Estimates, from a fitted model

Ta2Ba2MnHO9: ML-estimated volume per atom = 13.08 Å³
fwiw the ML-estimated band gap of SnH5CI2.03Br0.97N2 is 1.67 electronvolts
Exercise 4. Use the fact that the ML-estimated thermal conductivity λ of Li0.0165InCu0.5335Ag0.4Te2 is 1.44 W/(m K).
The ML-estimated volume per atom of tetragonal PrCuGe (P4/nmm) takes the value 19.5 Å³/atom.
% Nb0.33Al0.45Cr0.2134Ni0.0066: ML-estimated Debye temperature θ_D = 606 kelvin
Sample: Ba5PbO6. Known ML-estimated enthalpy of formation: -2.50 eV/atom.
By comparison, the ML-estimated melting point of LuCoPd is 1619 K.
HFe2BiO5 | ML-estimated bandgap | 2.9 eV